Ag2ZnSiTe3Se [Cm]; ML-r²SCAN+rVV10 and r²SCAN; highest electromechanical coupling k² in the thickness-shear mode: 1.0 %
tetragonal Sr2CaSi4B2O14 [I-42m]; ML-r2SCAN meta-GGA; highest electromechanical coupling k² in the thickness-shear mode: 1.6 %
Sr2CdAsP [Cmc21]; ML-r²SCAN+rVV10 and r²SCAN; highest electromechanical coupling k² in the thickness-shear mode: 6.8 %
rhombohedral CaTi(SO4)3 [R3c]; ML-r2SCAN meta-GGA; highest electromechanical coupling k² in the thickness-shear mode: 0.8 %
trigonal GaAlGeSiAs2 [P3m1]; ML-r2SCAN meta-GGA; highest electromechanical coupling k² in the thickness-shear mode: 0.3 %
orthorhombic Ca3P4 [Fdd2]; ML-r²SCAN+rVV10 and r²SCAN; highest electromechanical coupling k² in the thickness-shear mode: 0.4 %
ZnMg2Ga2N4 [Cm]; ML-r2SCAN meta-GGA; highest electromechanical coupling k² in the thickness-shear mode: 5.6 %
monoclinic Sc2Fe3Sn6O22 [Cc]; ML-r²SCAN+U and HSE06; highest electromechanical coupling k² in the thickness-shear mode: 2.7 %